Surrogate-model predictions

TiO$_2$(101) (I4$_1$/amd) deposited on MgGeN$_2$(010) (Pna2$_1$) was studied in surrogate r2SCAN+rVV10, where its W$_{sep}$ equals 1.24 J m-2.
Within surrogate r2SCAN+rVV10, LaPb$_3$(110) (Pm-3m) deposited on Sr$_2$ZnN$_2$(110) (I4/mmm) (remark: this method failed a lab check: work of separation) is found to have a W$_{sep}$ of 1.12 J m-2.
Ti$_9$Se$_2$(010) (Pbam) deposited on HfO$_2$(11-1) (P2$_1$/c) was studied in surrogate r2SCAN+rVV10 (remark: this method failed a lab check: work of separation), where its W$_{sep}$ equals 2.03 J m-2.
Within surrogate r2SCAN+rVV10, AuSn$_4$(010) (Ccce) deposited on Mg$_2$NF(001) (I4$_1$/amd) (remark: this method failed a lab check: work of separation) is found to have a W$_{sep}$ of 0.73 J m-2.
Within surrogate r2SCAN+rVV10, YCu$_5$(10-10) (P6/mmm) deposited on As$_2$Te$_3$(100) (C2/m) (remark: this method failed a lab check: work of separation) is found to have a W$_{sep}$ of 1.95 J m-2.
Within surrogate r2SCAN+rVV10, ZnSe(110) (F-43m) deposited on CuAlS$_2$(101) (I-42d) is found to have a W$_{sep}$ of 0.67 J m-2.
I4/mmm NbGa3(001) on P63/m Sr3GaN3(0001) was studied in surrogate r2SCAN+rVV10 (remark: this method failed a lab check: work of separation), where its W$_{sep}$ equals 1.51 J m-2.
Within surrogate r2SCAN+rVV10, V$_2$GaC(10-10) (P6$_3$/mmc) deposited on ZrSiO$_4$(100) (I4$_1$/amd) (remark: this method failed a lab check: work of separation) is found to have a W$_{sep}$ of 0.68 J m-2.
MoP(10-10) (P-6m2) deposited on CaMg$_2$As$_2$(0001) (P-3m1) was studied in surrogate r2SCAN+rVV10 (remark: this method failed a lab check: work of separation), where its W$_{sep}$ equals 1.14 J m-2.
Ni$_3$Sn$_4$(001) (C2/m) deposited on LiF(100) (Fm-3m) was studied in surrogate r2SCAN+rVV10 (remark: this method failed a lab check: work of separation), where its W$_{sep}$ equals 0.34 J m-2.
TbTe(100) (Fm-3m) deposited on Ir(100) (Fm-3m) was studied in surrogate r2SCAN+rVV10, where its W$_{sep}$ equals 3.2 J m-2.
Pm-3m AuZn(110) on Fm-3m Co2FeAl(111) was studied in surrogate r2SCAN+rVV10, where its W$_{sep}$ equals 3.29 J m-2.
Within surrogate r2SCAN+rVV10, FeRh(100) (Pm-3m) deposited on InAs(100) (F-43m) (remark: this method failed a lab check: work of separation) is found to have a W$_{sep}$ of 2.42 J m-2.
Mo$_2$GaC(10-10) (P6$_3$/mmc) deposited on Mg$_2$Si(110) (Fm-3m) was studied in surrogate r2SCAN+rVV10 (remark: this method failed a lab check: work of separation), where its W$_{sep}$ equals 1.82 J m-2.
Within surrogate r2SCAN+rVV10, InTe(100) (Fm-3m) deposited on NdS$_2$(100) (P2$_1$/c) (remark: this method failed a lab check: work of separation) is found to have a W$_{sep}$ of 0.55 J m-2.
Within surrogate r2SCAN+rVV10, TiGe$_2$(010) (Fddd) deposited on TaAs$_2$(10-1) (C2/m) is found to have a W$_{sep}$ of 1.73 J m-2.
Within surrogate r2SCAN+rVV10, Cmcm ZrSi(111) on P-3m1 PtSe2(0001) is found to have a W$_{sep}$ of 1.06 J m-2.
SrIn$_2$O$_4$(101) (Pnma) deposited on CdS(11-20) (P6$_3$mc) was studied in surrogate r2SCAN+rVV10, where its W$_{sep}$ equals 0.58 J m-2.
Within surrogate r2SCAN+rVV10, WSi$_2$(001) (I4/mmm) deposited on PtSi(101) (Pnma) is found to have a W$_{sep}$ of 3.04 J m-2.
BaZrN$_2$(001) (P4/nmm) deposited on BaTiO$_3$(100) (P4mm) was studied in surrogate r2SCAN+rVV10, where its W$_{sep}$ equals 2.94 J m-2.
CuI(10-10) (P6$_3$mc) deposited on BaNiF$_6$(11-20) (R-3m) was studied in surrogate r2SCAN+rVV10, where its W$_{sep}$ equals 0.59 J m-2.
Within surrogate r2SCAN+rVV10, I4/mmm Ca2ZnN2(001) on I4/mmm Sr2TiO4(001) is found to have a W$_{sep}$ of 0.66 J m-2.
La$_{10}$Si$_8$O$_3$(10-10) (P6/mmm) deposited on Ti$_2$InN(0001) (P6$_3$/mmc) was studied in surrogate r2SCAN+rVV10, where its W$_{sep}$ equals 2.77 J m-2.
InGaO$_3$(10-12) (P6$_3$/mmc) deposited on YScO$_3$(001) (Pnma) was studied in surrogate r2SCAN+rVV10, where its W$_{sep}$ equals 2.39 J m-2.